{"compound": "Ga₇In₅Mg₄Ca₁₄Si₇", "space_group": "R3m, rhombohedral", "method": "ML-r2SCAN+rVV10", "bulk modulus B0 [GPa]": 51}